# Predictions of a model fitted to DFT for possibly hypothetical materials (not simulated directly)

According to ML-r2SCAN meta-GGA, the Ga-Au-Al compound GaAu8Al2 [C2/m] has a Fermi-level density of states of 0.229 per eV per atom.